BaPt$_{2}$Se$_{4}$ (barium platinum selenide) (P2$_{1}$/m, no. 11) is characterized by an ML-estimated fundamental gap of 1.1 electron volts.